Neural-network predictions for real and hypothetical materials

With ML-r2SCAN, we obtain for the (112) surface of YTiSi (I4/mmm) a surface energy of 1.48 J/m2. With an ML model of the study of adsorption in HSE06+D4 (starting from r2SCAN's structures), we obtain for the (001) surface of Cr8FeSi3 (P42/mmc) an adsorption energy of H by HSE06+D4 of -0.99 eV. Calculations on Na4Ce8Sn3Te12 (C2) with ML-HSEsol yield an estimated band gap of 0.88 eV. Calculations on a dilute Pt solute in Re (Im-3m) with ML-r2SCAN yield a heat of solution from its element of -0.14 eV. With ML-r2SCAN, we obtain for Li9Zr15Se16N8 (P-6m2, hexagonal) an estimated band gap of 0.00 eV. Calculations on Ge0.71875Si0.28125/Sn0.09375Si0.90625 on GaAs(110) with ML-HSE06 + spin-orbit coupling (remark: this method failed a lab check) yield an electron barrier from the first layer into the second of -0.30 eV. Calculations on Mn incorporated on the B sublattice in Sr6ScAl(BO3)6 (R-3, rhombohedral) with ML-r2SCAN with HSE06 band edges (remark: further charges may be stable) yield a transition level above valence band (0/-1) of 3.58 eV. With ML-HSE06, we obtain for ScZr2TaC4 (P2/m, monoclinic) an estimated band gap of 0.00 eV.